{"compound": "Zn3In2Se6", "space_group": "R3", "method": "ML-r²SCAN+rVV10 and r²SCAN", "largest effective transverse piezoelectric coefficient of a clamped film [C m⁻²]": 0.193}
{"compound": "amorphous Mg–Sr–O (40 at.% Mg, 10 at.% Sr and 50 at.% O)", "method": "ML-r²SCAN+rVV10", "remark": "a learned potential made the glass", "average coordination number of the cations": 4.87}